Estimates from a network trained on simulations for materials that may not exist (not calculations):

RuAl(110)/SiO2(0001) (quartz type); ML-r²SCAN+rVV10 (remark: this method failed a lab check); interfacial work of separation 0.31 J m⁻²
Ni(111) on Sc2Si2O7(111) (thortveitite structure); ML-r²SCAN+rVV10 (remark: this method failed a lab check); interfacial work of separation 1.10 J m⁻²